# Surrogate-model predictions for possibly hypothetical materials (not first-principles results)

compound & theory & barrier height ΦBn [eV] \\
\hline
Ti-terminated CaTiO3(010) (orthorhombic perovskite type) with a Rh(111) overlayer & ML-r2SCAN+rVV10 with HSE06 band edges & 0.8 \\